ML estimates for materials that may not exist:

- MgSe/AlP interface, coherently strained to (110)-oriented InP: ML-HSE06 + spin-orbit coupling (remark: this method failed a lab check) CBO (AlP − MgSe) -0.6 eV
- SrAgP(0001) (P6<sub>3</sub>/mmc) grown on HfSe<sub>2</sub>(0001) (P-3m1): ML-r2SCAN+rVV10 with HSE06 band edges VBO (SrAgP − HfSe<sub>2</sub>) 0.9 eV
- K<sub>2</sub>ZnMo<sub>2</sub>O<sub>8</sub> (space group P-3m1), absolute temperature 300 K: ML-r2SCAN+U isotopically pure lattice thermal conductivity 1.0 W/(m K)
- V2Fe2MoN4O20 (space group R3m): ML-HSEsol static dielectric constant 9
- In<sub>0.8125</sub>Ga<sub>0.1875</sub>As<sub>0.5625</sub>P<sub>0.4375</sub>/InP interface, coherently strained to (001)-oriented GaAs<sub>0.625</sub>Sb<sub>0.375</sub>: ML-HSE06 + spin-orbit coupling (remark: this method failed a lab check) CBO (InP − In<sub>0.8125</sub>Ga<sub>0.1875</sub>As<sub>0.5625</sub>P<sub>0.4375</sub>) 0.2 eV
- amorphous Ga<sub>20</sub>Ge<sub>34</sub>Sb<sub>5</sub>Se<sub>41</sub> (at.%): ML-r2SCAN with HSE06's shift (remark: a learned potential made the glass; this method failed a lab check) predicted Tauc band gap 0.8 eV
- CaGe2O5 (space group P-1), (01-1) surface, from the bulk band edges: ML-HSE06 ionization energy 8.1 eV
- CaPm2TlN (space group P4/mmm): ML-r2SCAN resistivity ρ at 300 K 56 uOhm cm
- O<sub>3</sub>CaAg<sub>2</sub> (100) (space group C2/m): ML-r2SCAN NH<sub>3</sub> adsorption energy (r2SCAN) -0.9 eV
- TaCu<sub>2</sub>W<sub>2</sub>Ga<sub>10</sub> (110) (space group I4/mmm): ML-RPBE DFT-RPBE adsorption energy E<sub>ads</sub> of N -0.6 eV
- IZrO3 (space group No. 227): ML-r2SCAN+U bulk modulus B 129 GPa
- Cs2Cu2SbPSe6 (space group P21/c), As on Se's site: an ML model of the study of a defect (r2SCAN+rVV10, against HSE06's band edges) (remark: further charges may be stable) energy of formation of the defect with the Fermi energy at the gap centre, in the growth limit that favours it 0.9 eV
- C<sub>10</sub>H<sub>10</sub>Cl<sub>2</sub> (space group P2<sub>1</sub>), carbon vacancy diffusion, ion charge: 1, path: the easiest: ML-HSE06 on a learned potential's paths migration energy ΔE<sub>m</sub> 0.8 eV
- amorphous Si67Co24B9 oxynitride with 7% N: ML-r2SCAN+rVV10 (remark: a learned potential made the glass) elastic modulus 68 GPa
- AgTa2O6 (space group Pbcn), (010) surface, from the bulk band edges: ML-HSE06 ionization energy 8.1 eV
- Ag2CdSiTeS3 (space group Cm), Nb on Si's site: an ML model of the study of a defect (r2SCAN, against HSE06's band edges) (remark: further charges may be stable) energy of formation of the defect with the Fermi energy at the gap centre, in the growth limit that favours it 1.5 eV
- ScInMoO<sub>6</sub> (space group P-31c): ML-HSE06 predicted electronic band gap 3.2 eV
- CrV3O9 (space group C2/c), (110) surface: ML-RPBE CH<sub>3</sub> adsorption energy (RPBE) 0.5 eV
- La<sub>8</sub>Nb<sub>7</sub>VO<sub>32</sub> (space group P2): ML-HSE06 predicted electronic band gap 4.7 eV
- SrMgAsBr (space group P4/nmm): ML-HSE06 predicted electronic band gap 2.4 eV
- monolayer arsenene on Fe(100): ML-r2SCAN+rVV10 unrelaxed work of separation W<sub>sep</sub> 2.8 J/m²
- amorphous (Al<sub>2</sub>O<sub>3</sub>)<sub>0.766</sub>(Sc<sub>2</sub>O<sub>3</sub>)<sub>0.103</sub>(SiO<sub>2</sub>)<sub>0.131</sub>: an ML model of a learned potential mass per unit volume 3.0 g cm⁻³
- SnAsS (space group Immm), (011) surface: ML-RPBE NH<sub>2</sub> adsorption energy (RPBE) 0.4 eV
- Er<sub>3</sub>CrSe<sub>3</sub>S<sub>3</sub> (space group P-1): ML-r2SCAN and r2SCAN+rVV10 static dielectric constant 17